- a-AsTeSe (atomic ratio As:Te:Se = 61:27:12): ML-r2SCAN+rVV10 (remark: a learned potential made the glass) density 5.03 g/cm³